Compound & Theory & Remark & Static dielectric constant \\
\hline
amorphous Sb20Se80 (at.%) & ML-r2SCAN & a learned potential made the glass & 16.9 \\
amorphous La95Pt5 oxide & ML-r2SCAN & a learned potential made the glass & 26.4 \\